Estimates, from a fitted model

# ML-estimated band gap [eV]; ML-estimated volume per atom [Å³]; ML-estimated thermal conductivity κ [W/(m K)]; ML-estimated formation enthalpy [eV/atom]
BO39Sb24 | 3.21 16.2 1.60 -1.50
Rh2Se9I6 | 1.30 30 1.10 -0.19
YLiTe2 | 1.91 29 1.66 -1.49
SnGd4Se4O4 (C2/m) | 1.22 19.9 1.57 -2.64
NiSr2SO6 (Fm-3m) | 3.96 11.9 2.78 -2.38
Rb0.98Cs0.02Sm3F10 | 9.58 14.9 1.74 -4.21
Y2CaO4 | 5.65 13.8 2.91 -3.74
ZnH2S2 | 4.33 17.3 3.46 -0.52
TlAs2Se4 | 1.35 27 0.72 -0.21
CuCeCaS3 | 1.93 22 1.37 -1.93
Er4S7 | 2.39 21 2.05 -2.19
Lu0.2Tm0.8VO4 | 3.67 13.0 6.3 -3.17
Ga0.44Sb1.56Se0.15 | 0.63 29 1.40 -0.17
SrIBr | 5.54 35 0.74 -2.24
Zn1.75Cd1.25P2 | 1.03 19.7 2.16 -0.29
HgSrTe2 | 1.13 33 0.58 -1.01
PrZn0.92Co0.08PO | 1.60 17.6 2.59 -2.01
Ho3KP2S10 | 2.88 23 1.06 -1.47
Tl1.8Cs0.2Cu2SnS4 (Ibam) | 1.40 23 0.61 -0.43
Li2SWO6 | 4.47 12.3 1.81 -2.03
NaIn0.98Fe0.02O2 | 3.45 12.2 6.1 -1.91
Sr2FeBiO6 | 1.76 13.2 2.88 -2.18
CdHg2MgSe4 | 1.14 28 0.76 -0.64
Te2Mo6RhSe14I15 | 1.11 33 0.83 -0.31